ML-r2SCAN+rVV10 with HSE06 band edges gives a HfN (100) [Fm-3m] contact on CdAs2 (100) [I4_122] (remark: this method failed a lab check) an electron Schottky barrier of 0.15 eV.

ML-r2SCAN+rVV10 with HSE06 band edges predicts that a Pt6Si5 (001) [P2_1/m] contact on LiNbO2 (0001) [P6_3/mmc] (remark: this method failed a lab check) has an electron Schottky barrier of 2.17 eV.

ML-r2SCAN+rVV10 with HSE06 band edges predicts that a CoSi2 (111) [Fm-3m] contact on MoO3 (100) [Pnma] (remark: this method failed a lab check) has an electron Schottky barrier of 0.25 eV.

ML-r2SCAN+rVV10 with HSE06 band edges gives a TbAs (100) [Fm-3m] contact on RbH (100) [Fm-3m] (remark: this method failed a lab check; 4f levels left out) an electron Schottky barrier of 0.65 eV.

ML-r2SCAN+rVV10 with HSE06 band edges predicts that a CrB (010) [Cmcm] contact on ZrGeTe4 (010) [Cmc2_1] (remark: this method failed a lab check) has an electron Schottky barrier of 0.30 eV.

ML-r2SCAN+rVV10 with HSE06 band edges gives a LaPt2 (110) [Fd-3m] contact on Y2SiO5 (10-1) [C2/c] (remark: this method failed a lab check) an electron Schottky barrier of 2.10 eV.

ML-r2SCAN+rVV10 with HSE06 band edges gives P21/c Co2Al9(101) on Fm-3m Li3Sb(100), fit 3 (remark: this method failed a lab check) an electron Schottky barrier of 0.65 eV.

ML-r2SCAN+rVV10 with HSE06 band edges gives a ScS (100) [Fm-3m] contact on CaF2 (111) [Fm-3m] (remark: this method failed a lab check) an electron Schottky barrier of 1.64 eV.

ML-r2SCAN+rVV10 with HSE06 band edges predicts that a MgB2 (0001) [P6/mmm] contact on Tl2BeF4 (001) [Pnma] (remark: this method failed a lab check) has an electron Schottky barrier of 1.96 eV.

ML-r2SCAN+rVV10 with HSE06 band edges predicts that Pm-3n W(110) on P63mc AlN(0001)B, fit 2 (remark: this method failed a lab check) has an electron Schottky barrier of 2.07 eV.

ML-r2SCAN+rVV10 with HSE06 band edges predicts that a ScGe (001) [Cmcm] contact on CaS (100) [Fm-3m], fit 2 (remark: this method failed a lab check) has an electron Schottky barrier of 0.78 eV.

ML-r2SCAN+rVV10 with HSE06 band edges predicts that an YZn (100) [Pm-3m] contact on CdCl2 (0001) [R-3m] (remark: this method failed a lab check) has an electron Schottky barrier of 0.42 eV.